Estimates for ideal, clean interfaces

Formula; Theory; Remark; Result
Al(100) (Fm-3m)/Nb2O5(100) (C2/c); ML-predicted r2SCAN+rVV10; this method failed a lab check: work of separation; work of interfacial separation 1.15 J/m2
CaO2(001) (I4/mmm)/MgTa2O6(100) (P42/mnm); ML-predicted r2SCAN+rVV10; -; work of interfacial separation 0.5 J/m2
TiAl(101) on B-ended NbB2(0001) (aluminium diboride structure); ML-predicted r2SCAN+rVV10; this method has passed no lab check, and failed one on pairs that react; work of separation (WoS) 4.46 J/m2
TiO2(101) (P42/mnm)/BaSiO3(001) (P212121); ML-predicted r2SCAN+rVV10; -; work of interfacial separation 1.14 J/m2
Ti2GaN(10-10) (P63/mmc)/BaS(100) (Fm-3m); ML-predicted r2SCAN+rVV10; this method failed a lab check: work of separation; work of interfacial separation 0.77 J/m2
PtTe(0001) (R-3m)/SrCaGe(100) (Pnma); ML-predicted r2SCAN+rVV10; this method failed a lab check: work of separation; work of interfacial separation 0.99 J/m2
MoP(10-10) (P-6m2)/CdGeAs2(110) (I-42d); ML-predicted r2SCAN+rVV10; this method failed a lab check: work of separation; work of interfacial separation 1.09 J/m2
NiAl(110) (Pm-3m)/VB(111) (Cmcm); ML-predicted r2SCAN+rVV10; -; work of interfacial separation 3.63 J/m2
LaRu2(110) (Fd-3m)/Ba2ZrO4(110) (I4/mmm); ML-predicted r2SCAN+rVV10; this method failed a lab check: work of separation; work of interfacial separation 1.41 J/m2
CuSe2(010) (Pnnm)/YB4(001) (P4/mbm); ML-predicted r2SCAN+rVV10; -; work of interfacial separation 2.56 J/m2
P4/mmm MnPd(001) on Fd-3m Si(110); ML-predicted r2SCAN+rVV10; this method failed a lab check: work of separation; work of interfacial separation 3.56 J/m2
NbP(103) (I41md)/PtAl(110) (P213); ML-predicted r2SCAN+rVV10; -; work of interfacial separation 2.5 J/m2
Sm(0001) (P63/mmc)/HfMo2(100) (Fd-3m); ML-predicted r2SCAN+rVV10; -; work of interfacial separation 3.49 J/m2
CuPd(110) deposited on B-terminated Ta2B(001); ML-predicted r2SCAN+rVV10; this method has passed no lab check, and failed one on pairs that react; work of separation (WoS) 4 J/m2
Fm-3m MgO(100) on R-3m CuGaO2(11-20); ML-predicted r2SCAN+rVV10; -; work of interfacial separation 0.86 J/m2
VIr3(110) (Pm-3m)/Cu3NbSe4(100) (P-43m); ML-predicted r2SCAN+rVV10; this method failed a lab check: work of separation; work of interfacial separation 2.09 J/m2